Rough figures, taken from calculations and perturbed at random

We ran approximate DFT-HSE06 on the O self-interstitial complexed with a H interstitial defect in A-type La2O3 (remark: the host may rearrange around H_i–O_i(-3); H_i–O_i(-3) may not be converged) and found that its E_b (H_i′ + O_i′′ -> (H_i–O_i)′′′, energy released on pairing) is 0.36 eV.
When S at a substitutional site complexed with N at a substitutional site in c-Si is calculated with approximate DFT-HSE06, the E_b (neutral pair from neutral constituents, energy released on pairing) is 2.83 eV.
When a vacant O site complexed with a F atom occupying an O lattice site in tetragonal ZrSiO4 in I41/amd is calculated with approximate DFT-HSE06, the (3+/+) thermodynamic transition level below the conduction band edge is 3.15 eV.
We ran approximate DFT-HSE06 on C on Si's site next to interstitial H in alpha-quartz SiO2 in P3221 and found that its E_b (C_Si× + H_i′ -> (C_Si–H_i)′, energy released on pairing) is 1.16 eV.
We ran approximate DFT-HSE06 on Mg at a substitutional site complexed with B at a substitutional site in diamond (C) and found that its (0/-) thermodynamic transition level above the valence band edge is 2.02 eV.
We ran approximate DFT-HSE06 on Ge on Al's site next to Hf on Al's site in α-Al2O3 in R-3c (remark: some electrons of Ge_Al–Hf_Al(-4) may be the host's own; Ge_Al–Hf_Al(-4) may not be converged; the host may rearrange around Ge_Al–Hf_Al(-4)) and found that its (2-/4-) thermodynamic transition level above the valence band edge is 7.47 eV.
We ran approximate DFT-HSE06 on a N-on-B antisite complexed with a Be atom occupying a B lattice site in h-BN and found that its (+/0) thermodynamic transition level above the valence band edge is 1.67 eV.
When a Ta atom occupying a Hf lattice site complexed with a La atom occupying a Hf lattice site in monoclinic HfZrO4 in Pc (chemically ordered alloy) is calculated with approximate DFT-HSE06 (remark: some electrons of La_Hf–Ta_Hf(-3) may be the host's own; some electrons of La_Hf–Ta_Hf(-4) may be the host's own), the (3-/4-) thermodynamic transition level above the valence band edge is 5.46 eV.
When Zn hopping between interstitial positions in bulk 2H-WSe2 (q = 0) is calculated with approximate DFT-r2SCAN, the E_m in the (0 0 1) plane is 0.87 eV.
We ran approximate DFT-r2SCAN on Cu hopping between interstitial positions in rutile SnO2 (q = +1) and found that its migration barrier height along [0 0 1] is 0.01 eV.
We ran approximate DFT-HSE06 on O migration by the interstitial mechanism in GaP in F-43m (zinc-blende, charge 0) and found that its 3D migration barrier is 2.2 eV.
When Zr on Hf's site next to interstitial H in monoclinic HfO2 in P21/c is calculated with approximate DFT-HSE06, the E_b (neutral pair from neutral constituents, energy released on pairing) is -0.22 eV.